A fitted model's guesses for possibly hypothetical materials.

* CsKGeTeS2 (C2/m), (10-1) surface: ML-r2SCAN surface energy σ 0.14 J/m2
* amorphous Al47Ba27Mo16Si10 oxynitride with 32% N: ML-r2SCAN+rVV10 (remark: a learned potential made the glass) density (d) 4.28 g/cc
* monolayer WS2 in contact with Ca2N: ML-r2SCAN+rVV10 rigid work of separation 1.41 J/m2
* CoNi4O2F9 (P-1): ML-r2SCAN+U predicted bandgap energy 0.39 eV
* GaTiCa2Na7P6 (P6_3/mcm, No. 193): ML-r2SCAN, quasi-harmonic to first order r²SCAN orientation-averaged coefficient of linear thermal expansion at 300 K 21.3 10⁻⁶/K
* InBiBa2S5 (Cmc2_1, No. 36), Co incorporated on the In sublattice: ML-HSE06 (remark: further charges may be stable) acceptor level (0/−) above E_v 0.36 eV
* film of TiCoSb(110) (F-43m) on Y3GaO6(110) (Cmc2_1): ML-r2SCAN+rVV10 with HSE06 band edges VBM of the film relative to the substrate 3.10 eV
* HfRhPdIn (F-43m), neutral Pd vacancy, Pd-rich: ML-r2SCAN E_f 1.16 eV
* In3NpF7 (Cm), In and Np on each other's sites, charge: 0: ML-r2SCAN close anti-site pair energy 1.68 eV
* Si3Sn (Pm-3n), Si and Sn on each other's sites, charge: 0: ML-r2SCAN close anti-site pair energy 0.05 eV
* amorphous B45Ta38La17: ML-r2SCAN (remark: a learned potential made the glass; the modulus is about 15% above a fully relaxed glass's) modulus of elasticity in tension 121 GPa
* Zr6Be4AlFe2B10 (Imm2): ML-r2SCAN predicted bandgap energy 0.00 eV
* Ga3Nb5B (I4/mcm, No. 140), (112)-oriented surface: ML-r2SCAN surface energy σ 2.39 J/m2
* SnFe4SbCN (P-42m, No. 111): ML-r2SCAN, quasi-harmonic to first order r²SCAN orientation-averaged coefficient of linear thermal expansion at 300 K 12.1 10⁻⁶/K
* melt-quenched amorphous 91.3HfO2–4.9Nb2O5–3.8La2O3 (mol%): ML-r2SCAN+rVV10 (remark: a learned potential made the glass) E_form -3.66 eV per atom
* Ga2Pd2ScY (P-3m1, No. 164): ML-HSE06 predicted bandgap energy 0.00 eV